ML-HSE06 gives Mg2(OH)3Cl (P21/m) a high-frequency relative permittivity of 2.47.
ML-r2SCAN+U predicts that the Mo3Ni10V4O29(100) surface (P-4) has an ionization potential of 6.93 eV.